film of Fe3Pt on amorphous ZrO2, with 7 O/nm² at the interface | ML-DFT (r2SCAN) (remark: a learned potential made the glass; this method failed a lab check) | effective work function 5.1 eV
amorphous 94.8HfO2·3.1La2O3·2.1MgO | ML-DFT (r2SCAN) (remark: a learned potential made the glass) | static dielectric constant 20
Sr2NdTaO6 in Pc | ML-DD-RSH-CAM (remark: 4f levels left out) | predicted band gap 7.0 eV
interface between Rh(001) and MoB2(10−14) (rhombohedral MoB2 structure) | ML-r²SCAN+rVV10 (remark: this method failed a lab check) | work of separation 4.7 J/m²
RbTaO3 in P4mm, (112) face, from the bulk band edges | ML-DFT (r2SCAN) | ionization potential 6.0 eV
VF2 in P42/mnm | ML-r²SCAN+U and HSE06 | electronic permittivity 2.4
BaLa4Ti4O15 in Cmm2 | ML-DFT (r2SCAN) | electronic permittivity 5.3
amorphous Na0.77Lu0.18Sc0.05O0.292N0.292 | ML-DFT (r2SCAN) (remark: a learned potential made the glass) | static dielectric constant 12
1:2 ordered perovskite Ba3MgTa2O9, (0001) face | an ML model of the study of adsorption in HSE06+D4 (starting from r²SCAN's structures) | adsorption energy of F by HSE06+D4 0.7 eV
TlMnBr3 in Pnma | ML-r²SCAN and r²SCAN+rVV10 | static dielectric constant 14
α-spodumene (LiAlSi2O6), N on the O site (N_O) | ML-DD-RSH-CAM (remark: further charges may be stable) | transition level above valence band (0/-1) 4.5 eV
amorphous (SnO2)0.652(ZnO)0.243(In2O3)0.105 | ML-r²SCAN+rVV10 (remark: a learned potential made the glass) | formation energy -1.7 eV/atom